{"formula": "MnCo5In4", "sg": "C2/m", "case": "(11-2) surface", "xc": "ML-r²SCAN", "work function [eV]": 4.44}
{"formula": "ZnSe0.8125Te0.1875/AlAs on GaAs(001)", "xc": "ML-HSE06 + spin-orbit coupling", "remark": "this method failed a lab check", "hole barrier from the first layer into the second [eV]": -0.07}
{"formula": "InGaAs2(100) [zincblende (110)]/WS2(0001) interface, coincidence cell 2", "xc": "ML-r2SCAN+rVV10", "remark": "this method failed a lab check", "work of separation [J/m²]": 0.26}
{"formula": "GeSe(001) deposited on SnO2(100), coincidence cell 3", "xc": "ML-r2SCAN+rVV10 with HSE06 band edges", "valence offset (film less substrate) [eV]": 3.17}
{"formula": "GaInO3", "sg": "P63/mmc, no. 194", "case": "Cr_In defect", "xc": "ML-r2SCAN with HSE06 band edges", "remark": "further charges may be stable", "transition level above valence band (+1/0) [eV]": 1.61}
{"formula": "In6Ga4Te25", "sg": "C2/m", "case": "Te vacancy, in the growth that favours it most", "xc": "ML-r2SCAN+rVV10 with HSE06 band edges", "remark": "further charges may be stable", "formation energy with Fermi level in mid gap [eV]": 0.73}
{"formula": "glassy SiAlON (28.5 at.% Si, 12.2 at.% Al, 27.3 at.% O and 32 at.% N)", "xc": "ML-r²SCAN", "remark": "a learned potential made the glass", "static dielectric constant": 7.7}
{"formula": "InSCl", "sg": "P213, no. 198", "xc": "ML-DD-RSH-CAM with spin-orbit coupling", "estimated band gap [eV]": 3.90}
{"formula": "Bi2Te4O11", "sg": "C2, no. 5", "case": "300 K", "xc": "ML-r²SCAN", "isotopically pure lattice thermal conductivity [W/(m K)]": 0.84}
{"formula": "glassy In–Ge–Sb (17 at.% In, 22 at.% Ge and 61 at.% Sb)", "xc": "ML-r²SCAN", "remark": "a learned potential made the glass", "static dielectric constant": 33.2}
{"formula": "AgNa2PS4", "sg": "P42/m, no. 84", "xc": "ML-r2SCAN+rVV10", "hole mass [m_e]": 1.31}
{"formula": "HgTeO4", "sg": "P2/m, no. 10", "xc": "ML-r2SCAN+rVV10", "bulk modulus [GPa]": 83}
{"formula": "NiAl(110) in contact with CaMoO4(001)", "xc": "ML-r2SCAN+rVV10 with HSE06 band edges", "electron barrier [eV]": 0.53}
{"formula": "V(110) in contact with SrMoO4(001)", "xc": "ML-r2SCAN+rVV10 with HSE06 band edges", "electron barrier [eV]": 0.68}
{"formula": "MgGaO2", "sg": "P21/m", "xc": "ML-r²SCAN", "energy of formation [eV/atom]": -2.29}
{"formula": "glassy aluminum phosphorus silicon oxide (P/(Al+P+Si) = 0.21, Si/(Al+P+Si) = 0.13)", "xc": "ML-r2SCAN+rVV10", "remark": "a learned potential made the glass", "density [g/cm³]": 2.78}
{"formula": "Hg3KCs4F12", "sg": "Im-3m, no. 229", "xc": "ML-r²SCAN", "energy of formation [eV/atom]": -2.32}
{"formula": "W2B6O9F3(NO3)", "sg": "R-3", "xc": "ML-r2SCAN+U+rVV10", "shear modulus [GPa]": 27.7}
{"formula": "Pt4Ti2HfSb4", "sg": "I-42m, no. 121", "case": "300 K", "xc": "ML-r²SCAN", "isotopically pure lattice thermal conductivity [W/(m K)]": 10.3}
{"formula": "(110) TeO2 surface", "sg": "P42/mbc, no. 135", "case": "from the bulk band edges", "xc": "ML-HSE", "ionization energy [eV]": 6.79}
{"formula": "Si0.875Sn0.125/Si0.96875Sn0.03125 on Si0.5Ge0.5(001)", "xc": "ML-HSE06 + spin-orbit coupling", "remark": "this method failed a lab check", "electron barrier from the first layer into the second [eV]": -0.19}
{"formula": "ScVGe", "sg": "I4/mmm", "xc": "ML-GGA-PBEsol", "bulk modulus [GPa]": 115}
{"formula": "PdS2(001) deposited on rhombohedral Ga2O3(01-12)", "xc": "ML-r2SCAN+rVV10 with HSE06 band edges", "valence offset (film less substrate) [eV]": 2.42}
{"formula": "Ni3P(110)/LaNbO4(110) interface", "xc": "ML-r2SCAN+rVV10", "remark": "this method failed a lab check", "work of separation [J/m²]": 0.96}